Estimates, from a fitted model

For each compound: ML-estimated atomic volume [Å³]; ML-estimated bulk modulus K [GPa]; ML-estimated Young's modulus [GPa]; ML-estimated highest phonon frequency [cm-1]
K0.29Na0.71NbO3 (Pm), 12.47, 132, 160, 860
C6H15Na6S5Si, 13.58, 12.4, 17.6, 2702
ZrTeN, 19.77, 70, 103, 586
Li2BaCo(PO4)2, 11.88, 66, 98, 1171
Li2SiF6, 10.10, 42.0, 65, 772
CaCo2(VO4)2, 12.23, 87, 107, 908
CsCr2AgO7, 17.27, 26.0, 26.7, 960
NbBa2Se2ClO8, 17.39, 43.5, 61, 907